Pr2WTe4O14 (space group P-1) was studied in ML-DFT (r2SCAN), where its hole mass equals 4.4 m_e. BaY2S4 (space group No. 62) was studied in ML-r2SCAN+rVV10, where its hole mass equals 1.01 m_e. Within ML-r2SCAN+U, Rb3Ni3AsP2O12 (space group R-3) is found to have a hole mass of 15.4 m_e. Within ML-r2SCAN+rVV10, CaGeSe2 (space group No. 8) is found to have a hole mass of 0.276 m_e. MgErBO4 (space group P21/m) was studied in ML-DFT (r2SCAN), where its hole mass equals 1.91 m_e. C8H6BrNSb (space group No. 19) was studied in ML-r2SCAN+rVV10, where its hole mass equals 4.4 m_e. Within ML-DFT (r2SCAN), Cs2RaCd2Pb3O7 (space group P-1) is found to have a hole mass of 2.54 m_e. NaTiBO4 (space group No. 82) was studied in ML-DFT (r2SCAN), where its hole mass equals 5.4 m_e. Ba10Sn3Pb2S20 (space group No. 1) was studied in ML-r2SCAN+rVV10, where its hole mass equals 5.0 m_e. Within ML-r2SCAN+rVV10, RbFO2·3H2O (space group No. 2) is found to have a hole mass of 21.2 m_e. Sc3InS6 (space group No. 36) was studied in ML-DFT (r2SCAN), where its hole mass equals 0.90 m_e. Within ML-DFT (r2SCAN), CaMgTe2O8 (space group No. 119) is found to have a hole mass of 3.6 m_e.